Estimates, from a fitted model

Columns: ML-estimated average atomic volume [Å³]; ML-estimated melting point [K]; ML-estimated enthalpy of formation [eV/atom]
BaErIS2, 30.6 1700 -2.3
KMgSbO3F3, 14.48 1300 -2.6
holmium zinc copper germanide Ho4ZnCu2Ge4, 19.44 1700 -0.76
KAsO2F2, 15.77 710 -2.1
rubidium samarium bromide RbSm2Br5, 33.4 970 -2.2
triclinic TlInP2S6 (P-1), 23.8 920 -0.49
Na2FeNiBr7 (Imma), 27.7 690 -1.1
Mn0.9Fe0.1SiO3, 11.47 1500 -2.7
cesium potassium manganese iodide CsK3MnI6, 43.8 730 -1.5
cesium ruthenium bromide Cs2RuBr6, 33.7 780 -1.2
terbium osmium oxide Tb3OsO7, 12.95 2100 -3.1
NdZn0.99Ni0.01AsO, 18.29 1900 -2.0
Rb2C6I2ClF, 24.0 730 -0.45
niobium silver selenide NbAg2Se2, 20.0 1300 -0.50
strontium nickel cobalt selenide Sr3NiCoSe6, 24.5 1300 -1.3
CsNdGeSe4, 31.5 1200 -1.3
CrH17N4Cl2S3, 11.03 550 -0.47
AuS4, 23.9 590 0.04
potassium lithium zinc chloride KLi6Zn3Cl13, 21.7 680 -1.9
cesium gallium silver fluoride Cs2GaAgF6, 17.63 950 -2.7
LiV3S2O12, 11.61 1100 -2.1
KAg7Te6O22, 13.99 990 -0.9
Rb2PtBr6, 31.6 800 -1.2
Ag6N2Cl5O4F, 17.95 570 -0.45
Y2Co3 intermetallic, 17.47 1300 -0.22
LuFe3NiBr, 16.45 1400 -0.43
NaDySe2, 25.5 1700 -1.9
NaMn2H4C2BrO2, 13.56 850 -0.9
Li2GaBO4, 9.97 1500 -2.5
europium manganese zinc chloride EuMn3Zn3Cl15, 25.1 760 -1.7
Cs6H8N3O2F (P212121), 19.53 620 -1.0
DyB2Ir2, 14.30 2200 -0.71